Machine-learning estimates for real and hypothetical materials (not first-principles results)

We ran ML-r2SCAN+rVV10 on amorphous tantalum strontium aluminum tungsten oxide (Sr/(Ta+Sr+Al+W) = 0.19, Al/(Ta+Sr+Al+W) = 0.16, W/(Ta+Sr+Al+W) = 0.15) (remark: a learned potential made the glass) and found that its formation energy per atom (E_form) is -2.99 eV per atom. When amorphous Sn49Zr31Sb11Al9 oxide is calculated with ML-r2SCAN+rVV10 (remark: a learned potential made the glass), the formation energy per atom (E_form) is -2.42 eV per atom. We ran ML-r2SCAN+rVV10 on amorphous Ge7Se46Te47 (remark: a learned potential made the glass) and found that its formation energy per atom (E_form) is 0.06 eV per atom. When a-Ti-N-Sc (33 at.% N and 12 at.% Sc, balance Ti) is calculated with ML-r2SCAN (remark: a learned potential made the glass), the formation energy per atom (E_form) is -1.13 eV per atom. We ran ML-r2SCAN+rVV10 on a-YSrON (34.7 at.% Y, 12.9 at.% Sr, 27.2 at.% O and 25.2 at.% N) (remark: a learned potential made the glass) and found that its formation energy per atom (E_form) is -2.46 eV per atom. We ran ML-r2SCAN+rVV10 on amorphous La43Mg31Y26 oxynitride with 71% N (remark: a learned potential made the glass) and found that its formation energy per atom (E_form) is -1.91 eV per atom. When a-Si-B-Ti (32 at.% B and 21 at.% Ti, balance Si, density 2.604 g/cm³) is calculated with ML-r2SCAN+rVV10 (remark: a learned potential made the glass), the formation energy per atom (E_form) is 0.04 eV per atom. We ran ML-r2SCAN+rVV10 on a-Se-Te-Ge (10 at.% Te and 8 at.% Ge, balance Se) (remark: a learned potential made the glass) and found that its formation energy per atom (E_form) is 0.03 eV per atom. When amorphous Ni57Na43 oxide is calculated with ML-r2SCAN+rVV10 (remark: a learned potential made the glass), the formation energy per atom (E_form) is -1.36 eV per atom. We ran ML-r2SCAN+rVV10 on amorphous tin aluminum zinc indium oxide (Al/(Sn+Al+Zn+In) = 0.3, Zn/(Sn+Al+Zn+In) = 0.24, In/(Sn+Al+Zn+In) = 0.09) (remark: a learned potential made the glass) and found that its formation energy per atom (E_form) is -2.14 eV per atom. When amorphous Ca73P22B5 is calculated with ML-r2SCAN (remark: a learned potential made the glass), the formation energy per atom (E_form) is -0.48 eV per atom. When amorphous Zr69Sr16Nb15 oxide is calculated with ML-r2SCAN+rVV10 (remark: a learned potential made the glass), the formation energy per atom (E_form) is -3.50 eV per atom. When amorphous strontium tantalum oxide (Sr0.86Ta0.14O1.21) is calculated with ML-r2SCAN+rVV10 (remark: a learned potential made the glass), the formation energy per atom (E_form) is -3.06 eV per atom. We ran ML-r2SCAN+rVV10 on amorphous zinc tin magnesium oxide (Sn/(Zn+Sn+Mg) = 0.33, Mg/(Zn+Sn+Mg) = 0.06) (remark: a learned potential made the glass) and found that its formation energy per atom (E_form) is -1.71 eV per atom. We ran ML-r2SCAN+rVV10 on amorphous indium aluminum tin oxide (In0.79Al0.11Sn0.1O1.55) (remark: a learned potential made the glass) and found that its formation energy per atom (E_form) is -1.93 eV per atom. When a-Sb-Te-As (40 at.% Te and 18 at.% As, balance Sb) is calculated with ML-r2SCAN+rVV10 (remark: a learned potential made the glass), the formation energy per atom (E_form) is 0.06 eV per atom.